ML-estimated electronic permittivity of In0.07Al0.93As at 300 K: 9